Predictions of a model fitted to DFT for possibly hypothetical materials (not simulated directly):

ML-r²SCAN gives C2 N3 Zr8 (space group No. 12) a ħω_p of 2.7 eV.
ML-GGA-PBEsol gives Co3Cu8Si4Ge12Rh (space group C2/m) a G-modulus of 56 GPa.